{"formula": "Mg7Mn8Ge6O30", "sg": "#1", "xc": "ML-r2SCAN+U", "Debye temperature of the mean phonon frequency [K]": 761}
{"formula": "Ca4MgS5", "sg": "#79", "xc": "ML-r²SCAN", "Debye temperature of the mean phonon frequency [K]": 388}
{"formula": "NiP2O4", "sg": "#135", "xc": "ML-r2SCAN+U", "Debye temperature of the mean phonon frequency [K]": 850}
{"formula": "BaNbGe5", "sg": "#8", "xc": "ML-r²SCAN", "Debye temperature of the mean phonon frequency [K]": 278}